# Properties predicted by machine learning for possibly hypothetical materials

With ML-r²SCAN with HSE06 band edges, we obtain for ZrVSi in contact with boron phosphide (110) (remark: this method failed a lab check) an electron barrier height of 1.3 eV.
With ML-r²SCAN+rVV10, we obtain for cubic K4SrU3O12 in Im-3m, no. 229 a shear modulus of 49 GPa.
With ML-r²SCAN+rVV10, we obtain for trigonal Mg6S in P-31m, no. 162 a shear modulus of 20 GPa.
With ML-r²SCAN+rVV10, we obtain for monoclinic TmYO2(O2) in Cm, no. 8 a κ_L (avg., isotopically pure, 300 K, r2SCAN-BTE) of 17 W/(m·K).
With ML-r²SCAN+rVV10, we obtain for P6/mmm TiB2(0001) on Pnna GeAsSe(001) (remark: this method failed a lab check) a work of interfacial separation of 2.9 J/m^2.
Calculations on the (10-1) surface of Th2CH3 in C2/m with ML-r²SCAN+D4 yield an electron work function of 2.5 eV.
Calculations on samarium in contact with In2AsP(110) with ML-DFT-r2SCAN yield a specific interfacial energy of -3.6 J/m^2.
Calculations on monoclinic RbAuSiS3(21-1) in C2/m, no. 12 with an ML model of the study of adsorption in HSE06 (starting from r²SCAN+rVV10's structures) yield a HSE06 adsorption energy of CO of -0.2 eV.